Estimates for ideal, clean interfaces

Calculations on Cmc2_1 SrBi2Ta2O9 (100) covered by Pbca PdS2 (001) with ML-r2SCAN+rVV10 yield an ideal work of separation of 0.4 J/m².